Machine-learning estimates, not calculations

Q: What does ML-predicted r2SCAN+rVV10 give for MgI2(0001)/CrGeTe3(0001)?
A: The work of interfacial separation is 0.23 J/m².

Q: What does ML-predicted r2SCAN+rVV10 give for NiGe(101)/ScSi(010)?
A: The work of interfacial separation is 2.75 J/m².

Q: What does ML-predicted r2SCAN+rVV10 give for the Mg-ended KMgF3(001)–In(101) interface (remark: this method failed a lab check: a work of adhesion's change between two substrates)?
A: The work of separation (WoS) is 0.31 J/m².

Q: What does ML-predicted r2SCAN+rVV10 give for Pm-3m PrMg(100) on Pm-3n Mo3Ge(100)?
A: The work of interfacial separation is 3.05 J/m².

Q: What does ML-predicted r2SCAN+rVV10 give for Ta5N6(0001)/PrB6(111)?
A: The work of interfacial separation is 2.2 J/m².

Task: estimate the ML-predicted r2SCAN+rVV10 result for F-43m ZnSe(100) on P-3m1 SrMg2Sb2(0001).
Answer: work of interfacial separation 0.83 J/m²

Task: estimate the ML-predicted r2SCAN+rVV10 result for ZnSnAs2(110)/rhombohedral CuAlO2(01-12).
Answer: work of interfacial separation 0.69 J/m²

Task: estimate the ML-predicted r2SCAN+rVV10 result for V2AlC(0001)/Ti2O3(0001).
Answer: work of interfacial separation 3.2 J/m²

Task: estimate the ML-predicted r2SCAN+rVV10 result for the TiC(110)–Pd(001) interface (remark: this method has passed no lab check, and failed one on pairs that react).
Answer: work of separation (WoS) 4.34 J/m²

Q: What does ML-predicted r2SCAN+rVV10 give for V3Sb(100)/PdTe2(0001)?
A: The work of interfacial separation is 2.42 J/m².

Task: estimate the ML-predicted r2SCAN+rVV10 result for ScSi(001)/Ba3SnO(111).
Answer: work of interfacial separation 1.46 J/m²

Task: estimate the ML-predicted r2SCAN+rVV10 result for Zn(0001)/MgAg(100).
Answer: work of interfacial separation 1.59 J/m²

Q: What does ML-predicted r2SCAN+rVV10 give for Zn(0001)/FeSi(110) (remark: this method failed a lab check: work of separation)?
A: The work of interfacial separation is 2.27 J/m².

Task: estimate the ML-predicted r2SCAN+rVV10 result for Fm-3m TiN(100) on Pm-3m RbAu(100) (remark: this method failed a lab check: work of separation).
Answer: work of interfacial separation 0.72 J/m²

Q: What does ML-predicted r2SCAN+rVV10 give for Pd4Se(001)/Sb2Se3(100) (remark: this method failed a lab check: work of separation)?
A: The work of interfacial separation is 1.84 J/m².

Task: estimate the ML-predicted r2SCAN+rVV10 result for LaZn(110)/TmTl(111).
Answer: work of interfacial separation 1.86 J/m²

Q: What does ML-predicted r2SCAN+rVV10 give for CuAl(001)/NbRuSb(100) (remark: this method failed a lab check: work of separation)?
A: The work of interfacial separation is 2.73 J/m².

Q: What does ML-predicted r2SCAN+rVV10 give for Ti2GaN(0001)/HgF2(111) (remark: this method failed a lab check: work of separation)?
A: The work of interfacial separation is 5.23 J/m².

Task: estimate the ML-predicted r2SCAN+rVV10 result for Cr(110) on YB6(111) (calcium hexaboride structure) (remark: this method has passed no lab check, and failed one on pairs that react).
Answer: work of separation (WoS) 3.44 J/m²

Task: estimate the ML-predicted r2SCAN+rVV10 result for V(100)/ThRh3(111).
Answer: work of interfacial separation 4.32 J/m²

Q: What does ML-predicted r2SCAN+rVV10 give for ZrRu(100)/β-W(100)?
A: The work of interfacial separation is 5.7 J/m².

Task: estimate the ML-predicted r2SCAN+rVV10 result for I4/mmm La2O2Te(102) on I4/mmm K2MgH4(001).
Answer: work of interfacial separation 0.4 J/m²

Task: estimate the ML-predicted r2SCAN+rVV10 result for InGaN2(100) [wurtzite (11-20)]/B6As(01-12).
Answer: work of interfacial separation 3.31 J/m²

Q: What does ML-predicted r2SCAN+rVV10 give for Sr2Nb5O9(001)/Si(100) (remark: this method failed a lab check: work of separation)?
A: The work of interfacial separation is 1.3 J/m².

Task: estimate the ML-predicted r2SCAN+rVV10 result for Immm V3B4(112) on P6/mmm MgB2(0001).
Answer: work of interfacial separation 4.75 J/m²

Q: What does ML-predicted r2SCAN+rVV10 give for V3B4(110)/NbRu(101)?
A: The work of interfacial separation is 4.65 J/m².

Task: estimate the ML-predicted r2SCAN+rVV10 result for PtSn(10-11)/TaNi2(112).
Answer: work of interfacial separation 3.79 J/m²

Task: estimate the ML-predicted r2SCAN+rVV10 result for Zr(0001)/SrZnO2(001) (remark: this method failed a lab check: work of separation).
Answer: work of interfacial separation 4.01 J/m²

Task: estimate the ML-predicted r2SCAN+rVV10 result for Pm-3m SrHg(110) on Fm-3m PbTe(100) (remark: this method failed a lab check: work of separation).
Answer: work of interfacial separation 0.99 J/m²

Q: What does ML-predicted r2SCAN+rVV10 give for NiTiO3(0001)/cubic ZnS(111)B?
A: The work of interfacial separation is 1.57 J/m².

Task: estimate the ML-predicted r2SCAN+rVV10 result for MoO3(100)/Gd3NbO7(010).
Answer: work of interfacial separation 1.4 J/m²

Q: What does ML-predicted r2SCAN+rVV10 give for HoTl(100)/MgS(100) (remark: this method failed a lab check: work of separation)?
A: The work of interfacial separation is 1.46 J/m².